ML-r²SCAN gives Rh alloyed with Sb (T = 550 K) a Gibbs free energy of grain boundary segregation of -0.68 eV.